Formula	Method	Remark	Separation work [J/m²]
Pbcn Mo2C(111) on F-43m AlP(110)	ML-r²SCAN+rVV10	this method failed a lab check	2.66
MgF₂ (100) [P4₂/mnm] on top of GdScO₃ (100) [Pnma]	ML-r²SCAN+rVV10	this method failed a lab check	1.88
Fm-3m Rh(100) on Aea2 Si2CN4(100)	ML-r²SCAN+rVV10	this method failed a lab check	2.00
In (110) [I4/mmm] on top of CaCN₂ (011̄2) [R3̄m]	ML-r²SCAN+rVV10	this method failed a lab check	0.42
ZrSi₂ (010) [Cmcm] on top of BaTiO₃ (100) [P4mm], coincidence cell 2	ML-r²SCAN+rVV10	this method failed a lab check	2.39
BaHI (001) [P4/nmm] on top of WB₂ (0001) [P6₃/mmc]	ML-r²SCAN+rVV10	this method failed a lab check	1.09
ZnS (111)B [F4̄3m] on top of BaHBr (001) [P4/nmm]	ML-r²SCAN+rVV10	this method failed a lab check	0.53
Fm-3m PbTe(111) on R-3c TeO3(0001)	ML-r²SCAN+rVV10	this method failed a lab check	2.07